# Properties predicted by machine learning for known or invented materials (not simulated directly)

* rhombohedral Cd<sub>6</sub>Ga<sub>3</sub>Sb<sub>3</sub>WO<sub>21</sub> (No. 146): ML-DFT-HSE06 formation energy -1.5 eV per atom
* orthorhombic B<sub>6</sub>N (No. 71): ML-HSE06+D3 formation energy -0.3 eV per atom